Neural-network predictions for possibly hypothetical materials (not simulated directly):

Si19.4La12.9Sr8.1O46.5N13.1 glass / an ML model of a learned potential / ρ_mass 4.42 g/cc
Sc14.6Si13.4La9.3O62.7 glass / an ML model of a learned potential / ρ_mass 4.11 g/cc
selenium-sulfur glass (78 at.% Se and 22 at.% S) / an ML model of a learned potential / ρ_mass 3.63 g/cc
Si34.4Mg2.2O48.2N15.2 glass / an ML model of a learned potential / ρ_mass 2.49 g/cc
Al18.8Si11.7La7.2O62.3 glass / an ML model of a learned potential / ρ_mass 3.46 g/cc
Sc23.4Si17.7O36N23 glass / an ML model of a learned potential / ρ_mass 3.42 g/cc
amorphous Ge34Sb8Te44Se14 / an ML model of a learned potential / ρ_mass 5.30 g/cc
Si18.4Ta10Al5Sr5O37N24.7 glass / an ML model of a learned potential / ρ_mass 4.62 g/cc